Estimates for ideal, clean interfaces

B2 LiTl (110) on a rhombohedral RbTmO2 (10-14) substrate; ML-estimated r2SCAN+rVV10 (remark: this method failed a lab check: work of separation); work of separation 0.8 J m⁻²
Pnnm PtGe2(010) on Pnma SnS(100); ML-estimated r2SCAN+rVV10 (remark: this method failed a lab check: work of separation); work of separation 0.64 J m⁻²
L12 VRh3 (111) on a face-centered cubic Pt (100) substrate; ML-estimated r2SCAN+rVV10; work of separation 4.82 J m⁻²
t-ZrO2 (001) on a tetragonal KAlF4 (001) substrate; ML-estimated r2SCAN+rVV10; work of separation 0.18 J m⁻²
TiSi2 (111) (Fddd) on an orthorhombic Ag3Sn (001) substrate; ML-estimated r2SCAN+rVV10; work of separation 1.42 J m⁻²
trigonal BaMg2As2 (0001) on a cubic AlP (111)B substrate; ML-estimated r2SCAN+rVV10; work of separation 0.69 J m⁻²
rhombohedral Ti8C5 (0001) on a cubic CeO2 (111) substrate; ML-estimated r2SCAN+rVV10 (remark: this method failed a lab check: work of separation); work of separation 3.86 J m⁻²
Pnma ZrPtGe(100) on P4/nmm BiOI(001); ML-estimated r2SCAN+rVV10 (remark: this method failed a lab check: work of separation); work of separation 1.16 J m⁻²
P63/mmc ZrNi3(10-10) on I4/mcm CoSn2(100); ML-estimated r2SCAN+rVV10; work of separation 2.66 J m⁻²
cubic HfO2 (111) on a rhombohedral Ge4As2Te7 (0001) substrate; ML-estimated r2SCAN+rVV10; work of separation 0.29 J m⁻²
Cmcm FeAl6(001) on Pm-3n Cr3Si(111); ML-estimated r2SCAN+rVV10; work of separation 4.1 J m⁻²
cubic InSb (111)B on a trigonal Mg3Sb2 (10-11) substrate; ML-estimated r2SCAN+rVV10; work of separation 0.87 J m⁻²
Fm-3m ErSb(100) on Fm-3m GdSb(100); ML-estimated r2SCAN+rVV10; work of separation 1.56 J m⁻²
orthorhombic Ag2BaSnSe4 (001) on a cubic NaF (100) substrate; ML-estimated r2SCAN+rVV10; work of separation 0.25 J m⁻²
hexagonal MgB2 (10-10) on a CrB-type TaB (111) substrate; ML-estimated r2SCAN+rVV10; work of separation 4.73 J m⁻²
cubic AuZn (100) on a tetragonal TmOI (001) substrate; ML-estimated r2SCAN+rVV10 (remark: this method failed a lab check: work of separation); work of separation 0.57 J m⁻²
tetragonal Nb5Se4 (100) on a tetragonal CuInS2 (110) substrate; ML-estimated r2SCAN+rVV10 (remark: this method failed a lab check: work of separation); work of separation 0.37 J m⁻²
orthorhombic IrGe (011) on a trigonal Ta2C (0001) substrate; ML-estimated r2SCAN+rVV10; work of separation 4.27 J m⁻²
P21/c Co2Al9(001) on Pnma NiSi(111); ML-estimated r2SCAN+rVV10; work of separation 3.42 J m⁻²
face-centered cubic Al (100) on a cubic Xe (100) substrate; ML-estimated r2SCAN+rVV10 (remark: this method failed a lab check: work of separation); work of separation 0.17 J m⁻²
Pm-3m HfRu(110) on Pnma LaRhO3(100); ML-estimated r2SCAN+rVV10 (remark: this method failed a lab check: work of separation); work of separation 4.5 J m⁻²
spinel ZnCr2O4 (100) on a tetragonal SnF4 (001) substrate; ML-estimated r2SCAN+rVV10; work of separation 1.58 J m⁻²
cubic KBr (100) on a tetragonal Ag2BaGeS4 (001) substrate; ML-estimated r2SCAN+rVV10; work of separation 0.32 J m⁻²
cubic PrH2 (110) on a cubic PtP2 (110) substrate; ML-estimated r2SCAN+rVV10 (remark: this method failed a lab check: work of separation); work of separation 2.45 J m⁻²
anti-ThCr2Si2-type Gd2BiO2 (101) on an orthorhombic YCuS2 (001) substrate; ML-estimated r2SCAN+rVV10 (remark: this method failed a lab check: work of separation); work of separation 1.19 J m⁻²
P213 CoSi(100) on P4/mmm TaRu(110); ML-estimated r2SCAN+rVV10; work of separation 4.54 J m⁻²
trigonal TiTe2 (0001) on a tetragonal SrGa4 (101) substrate; ML-estimated r2SCAN+rVV10; work of separation 0.91 J m⁻²
orthorhombic FeP2 (010) on a stannite-type Cu2CdSnTe4 (101) substrate; ML-estimated r2SCAN+rVV10; work of separation 1.15 J m⁻²
D03 LaMg3 (100) on a chalcopyrite CaGeN2 (001) substrate; ML-estimated r2SCAN+rVV10 (remark: this method failed a lab check: work of separation); work of separation 2.68 J m⁻²
Fm-3m YPo(100) on Pnma PbCl2(100); ML-estimated r2SCAN+rVV10 (remark: this method failed a lab check: work of separation); work of separation 0.48 J m⁻²
cubic InP (110) on a trigonal SrMg2Bi2 (0001) substrate; ML-estimated r2SCAN+rVV10; work of separation 0.84 J m⁻²
Cmce Ga(111) on Pnnm RuAs2(001); ML-estimated r2SCAN+rVV10 (remark: this method failed a lab check: work of separation); work of separation 2.11 J m⁻²